Note: every value here is a machine-learned estimate of the named method's result; none was calculated or measured. Some random noise has been added.

In this work, the work of separation (relaxed separated slabs minus the joined interface, per unit area, with the impurity on its preferred side) for the TiN (001)/ZnTiO$_3$ (10$\bar{1}$4) (ilmenite structure) interface after the addition of sulfur at an areal density of 4.4 nm^-2 (remark: not checked against measurements) at the ML-predicted DFT (r2SCAN) level is 0.0 J m-2.
We report the ML-predicted DFT (r2SCAN) impurity-modified work of separation for the Ta (110)-on-N-terminated Ta$_2$N (11$\bar{2}$1) (ε-Fe2N structure) interface carrying 0.62 ML of nitrogen (remark: not checked against measurements) as 2.6 J m-2.
Note on Na (110) bonded to BaO (001) (rock salt structure) with 1.60 ML of hydrogen in between (remark: this method failed a lab check: a work of adhesion's change between two substrates): relaxed separation work (lower of the values for leaving the impurity on the film or on the substrate) with ML-predicted r2SCAN+rVV10 is 1.0 J m-2.
Property: relaxed separation work; system: an interface holding an amount of titanium equivalent to 3/4 ML between Rh (111) and LiF (001) (rock salt structure) (remark: not checked against measurements); ML-predicted DFT (r2SCAN) value: 0.83 J m-2.
The short answer is that the ML-predicted r2SCAN+rVV10 work of separation for an interface holding nitrogen at 1/4 monolayer coverage between TiN (001) and WC-terminated W$_2$C (110) (ζ-Fe2N structure) (remark: this method has passed no lab check, and failed one on pairs that react) is about 2.0 J m-2.
The entry for B-terminated HfB$_2$ (0001) (aluminium diboride structure) covered first with 9.8 atoms/nm² of nitrogen and then with Sb (0001) (remark: this method has passed no lab check, and failed one on pairs that react) records the ML-predicted r2SCAN+rVV10 relaxed work of separation (cost per unit area of detaching the film, with the impurity on the more favourable face) as 0.2 J m-2.
The predicted work of separation after relaxation for an overlayer of Ta (110) on AlF$_3$ (10$\bar{1}$0) (rhombohedral trifluoride structure) with 10.0 atoms/nm² of hydrogen at the buried interface (remark: this method failed a lab check: a work of adhesion's change between two substrates), using ML-predicted r2SCAN+rVV10, is about 0.9 J m-2.
Method: ML-predicted DFT (r2SCAN); property: work of separation; structure: W (110) bonded to ZrO$_2$ (110) (polar orthorhombic hafnia structure) with hydrogen at 5.4 atoms per nm² in between (remark: not checked against measurements); value: 1.2 J m-2.
Note that the ML-predicted r2SCAN+rVV10 separation energy per unit area (after relaxation, impurity kept on the side that minimizes the energy) for the Co (0001)/ZrO$_2$ (101) (tetragonal zirconia structure) boundary decorated with a sheet density of 1.1e15 hydrogen atoms per cm² (remark: this method failed a lab check: a work of adhesion's change between two substrates) is 0.6 J m-2.
Within ML-predicted DFT (r2SCAN), the relaxed film-substrate work of separation for the Pt (001)/RuO$_2$ (101) (rutile structure) stack with sulfur at 8.2 atoms per nm² between the layers (remark: not checked against measurements) comes to about 0.1 J m-2.
Within the ML-predicted r2SCAN+rVV10 approximation, the interfacial work of separation (both surfaces relaxed, impurity retained by the one that binds it more strongly) for the interface between TiN (001) and PtSi (011) (MnP structure) containing hydrogen at an areal density of 3.4 nm^-2 (remark: this method has passed no lab check, and failed one on pairs that react) takes the value 1.4 J m-2.
When In (101) in contact with Ta$_2$O$_5$ (111) (B-type pentoxide structure) across an interface containing hydrogen at 1/3 monolayer coverage (remark: not checked against measurements) is treated with ML-predicted DFT (r2SCAN), the interfacial work of separation is about 0.36 J m-2.
Using ML-predicted r2SCAN+rVV10, we find that the relaxed adhesion energy (work per area to split the interface, minimized over which surface keeps the impurity) for Na$_2$O (111) (antifluorite structure) coated with Cr (110), with 0.12 ML of oxygen at the boundary (remark: this method failed a lab check: a work of adhesion's change between two substrates) is about 0.4 J m-2.
[ML-predicted DFT (r2SCAN)] The work of separation (relaxed, with the impurity staying on whichever surface gives the lower energy) for a film of CuPd (110) on WO$_2$ (100) (tugarinovite structure) with 1/4 ML of hydrogen at the interface (remark: not checked against measurements) is 1.15 J m-2.
Within ML-predicted DFT (r2SCAN), the relaxed work of separation for Ag (111) in contact with La$_2$SiO$_5$ ($\bar{1}$01) (X1 oxyorthosilicate structure) across an interface containing an amount of carbon equivalent to 1/2 ML (remark: not checked against measurements) comes to 0.1 J m-2.
With ML-predicted DFT (r2SCAN), the relaxed work of separation (cost per unit area of detaching the film, with the impurity on the more favourable face) for a film of Ni (001) on PdCoO$_2$ (01$\bar{1}$2) (delafossite structure) with 9.4 atoms/nm² of carbon at the interface (remark: not checked against measurements) is 1.2 J m-2.
Our ML-predicted r2SCAN+rVV10 estimate of the separation energy per unit area (after relaxation, impurity kept on the side that minimizes the energy) for an interface holding 10.7 atoms of nitrogen per square nanometre between Al$_3$Sc (111) and TiSi$_2$ (111) (C49 structure) (remark: this method has passed no lab check, and failed one on pairs that react) is about 1.43 J m-2.
